formula & space group & system & functional & formation enthalpy [eV] \\
\hline
VNiTe5 & Cmcm & neutral Te vacancy, Te-rich & ML-r2SCAN+rVV10 & 1.2 \\
In₂FeTe₄ & C2/m, No. 12 & neutral Te vacancy, tellurium chemical potential at its upper limit & ML-r2SCAN & 1.5 \\
EuNa₄Ge₂S₆ & C2, No. 5 & neutral S vacancy, sulfur chemical potential at its upper limit & ML-r2SCAN & 2.3 \\
Ag₃ZrSc₄ & P4/mmm, No. 123 & neutral Zr vacancy, zirconium chemical potential at its upper limit & ML-r2SCAN & 1.6 \\